# Estimates from a network trained on simulations (not simulated directly)

Calculations on amorphous C96H4 at 2.819 g/cm³ with ML-r2SCAN+rVV10 (remark: a learned potential made the glass) yield a per-atom formation energy of 0.57 eV atom⁻¹.